Surrogate-model predictions

At the ML-estimated r2SCAN level, the Sb interstitial [-1] in fluorite CaF2 shows a migration barrier of 0.71 eV.